Output of a DFT surrogate:

Calculations on Fe and Sn on each other's sites in TiFe6Sn6 (P6/mmm) (charge: 0) with ML-DFT (r2SCAN) yield an antisite pair formation energy (nearby sites) of 1.93 eV.
With ML-DFT (r2SCAN), we obtain for the Nb–Ti exchange defect in Ti₅NbPt₆ (Cmmm, no. 65) (charge: 0) an antisite pair formation energy (nearby sites) of 0.11 eV.
Calculations on C and Fe on each other's sites in FeCuC (P-3m1) (charge: 0) with ML-DFT (r2SCAN) yield an antisite pair formation energy (nearby sites) of 4.39 eV.
With ML-DFT (r2SCAN), we obtain for the Au–Cu exchange defect in CuAu (Pm3̄m, no. 221) (charge: 0) an antisite pair formation energy (nearby sites) of 0.41 eV.